{"formula": "Ag7Cs7Ge2Hf7Te24", "sg": "Cmcm", "case": "temperature: 300", "xc": "ML-DFT (r2SCAN)", "mean lattice thermal conductivity with one isotope of each element at 300 K by the Boltzmann equation in r2SCAN [W/(m K)]": 0.4}
{"formula": "Ta(111)/BiOBr monolayer junction", "xc": "ML-r2SCAN+rVV10 with HSE06 band edges", "remark": "this method failed a lab check", "electron barrier [eV]": -0.7}